Crystal  Functional  Remark  Dens. [g/cm³]
amorphous aluminum tantalum silicon oxide (Al₀.₄₄Ta₀.₂₈Si₀.₂₈O₁.₉₂)  ML-r²SCAN+rVV10  a learned potential made the glass  4.38
amorphous Y₁₈.₃Hf₁₇.₅Si₄.₉O₃₃.₂N₂₆.₁  ML-r²SCAN+rVV10  a learned potential made the glass  6.99
amorphous aluminum hafnium silicon oxide (Al₀.₄₁Hf₀.₃₃Si₀.₂₆O₁.₇₉₅)  ML-r²SCAN+rVV10  a learned potential made the glass  5.21
amorphous titanium zirconium magnesium oxide (Ti₀.₃₅Zr₀.₃₅Mg₀.₃O₁.₇)  ML-r²SCAN+rVV10  a learned potential made the glass  4.37
amorphous Ni-Si (37 at.% Si, balance Ni)  ML-DFT (r2SCAN)  a learned potential made the glass  7.07
amorphous Si64Mg20Zn16 oxide  ML-r²SCAN+rVV10  a learned potential made the glass  2.83
amorphous S-Te-Sb (42 at.% Te and 3 at.% Sb, balance S)  ML-r²SCAN+rVV10  a learned potential made the glass  4.11
amorphous aluminum hafnium silicon lanthanum oxide (Al₀.₅₆Hf₀.₃₅Si₀.₀₅La₀.₀₄O₁.₇)  ML-r²SCAN+rVV10  a learned potential made the glass  5.88
amorphous lanthanum zirconium magnesium oxide (La₀.₆₈Zr₀.₂Mg₀.₁₂O₁.₅₄)  ML-r²SCAN+rVV10  a learned potential made the glass  5.88
amorphous S-Se-As (28 at.% Se and 26 at.% As, balance S)  ML-r²SCAN+rVV10  a learned potential made the glass  3.34
amorphous silicon boron tungsten oxide (Si₀.₆₃B₀.₂₄W₀.₁₃O₂.₀₁)  ML-r²SCAN+rVV10  a learned potential made the glass  2.78
amorphous Hf84Zr8Y6Ti2 oxide  ML-r²SCAN+rVV10  a learned potential made the glass  8.87